Neural-network predictions for known or invented materials (not calculations).

* Bi12O20Ti (Pmmn, orthorhombic): ML-HSE06 estimated band gap 3.1 eV
* Br5Rb3Zn (P63/m, hexagonal): ML-HSE06 estimated band gap 4.8 eV
* Na2Mn7Sn2As8 (Pmmn): ML-HSE06 estimated band gap 0.3 eV
* CoHf7O16S3Si2 (P3, trigonal): ML-PBE0 estimated band gap 4.0 eV
* Bi2O10W3 (C2/c, monoclinic): ML-GW (G0W0 from r2SCAN) estimated band gap 0.5 eV
* AgCdInMgTe4 (I-4, tetragonal): ML-DD-RSH-CAM with spin-orbit coupling estimated band gap 1.8 eV
* Ca2O5Te (P21/c, monoclinic): ML-HSE06 estimated band gap 4.4 eV
* MgY2O4 (Cc): ML-HSE06 estimated band gap 5.5 eV
* H26C23Br2O6 (C2): ML-HSE06 estimated band gap 4.5 eV
* AlAsC6 (P63mc, hexagonal): ML-HSE06 estimated band gap 3.1 eV
* Li2Ga2GeS6 (Fdd2): ML-DD-RSH-CAM with spin-orbit coupling estimated band gap 4.6 eV
* O11SrV4 (C2/m, monoclinic): ML-DD-r2SCANH estimated band gap 4.3 eV
* Ca2SrUTe6 (C2/m): ML-HSE06 estimated band gap 1.1 eV
* GaK2O5Rb (P21, monoclinic): ML-HSE06 estimated band gap 4.5 eV
* Co4O3F5 (Cm): ML-HSE06 estimated band gap 1.9 eV
* Br6LiU (C2, monoclinic): ML-HSE06 estimated band gap 2.9 eV
* B4H16KSc (Cmcm, orthorhombic): ML-GW (G0W0 from r2SCAN) estimated band gap 8.8 eV
* K4MnBr6 (R-3c): ML-HSE06 estimated band gap 4.8 eV
* RuCd8Zn7Sn16Sb32 (P-4): ML-HSE06 estimated band gap 0.3 eV
* PtSbSe (Pbcn, orthorhombic): ML-HSE06+D3 estimated band gap 0.6 eV
* As2MgO6 (P-31m, trigonal): ML-DD-r2SCANH with spin-orbit coupling estimated band gap 7.0 eV
* S4Se6SnTi4 (I-4, tetragonal): ML-HSE06 estimated band gap 0.6 eV
* GaP3Sr3 (Pnma, orthorhombic): ML-HSE06 estimated band gap 1.2 eV
* F16La2MgRb8 (Cm, monoclinic): ML-HSEsol estimated band gap 7.8 eV
* CuPtSnS4 (Imma): ML-HSE06 estimated band gap 0.0 eV
* Fr2RbSr2H7 (I4/mmm): ML-HSE06 estimated band gap 3.6 eV
* LaO9V3 (Cm, monoclinic): ML-HSE06 estimated band gap 4.0 eV
* TlAgMg2Pt2Se6 (I222): ML-HSE06 estimated band gap 1.0 eV
* CdCu2GeSe4Si2Te4 (Cm, monoclinic): ML-GW (G0W0 from r2SCAN) estimated band gap 1.0 eV
* AlLi4MnO6 (C2, monoclinic): ML-HSE06 estimated band gap 0.0 eV
* CaF12Ge3Sn2 (P-1, triclinic): an ML model of an optimally tuned hybrid with spin-orbit coupling estimated band gap 6.4 eV
* In2Sn3S7 (P21/m): ML-HSE06 estimated band gap 1.0 eV